Estimates for ideal, clean interfaces

crystal & theory & work of separation [J m⁻²] \\
\hline
BiGaO3(100) on AlInN2(010) [wurtzite (10-10)] & estimated r2SCAN+rVV10 & 2.06 \\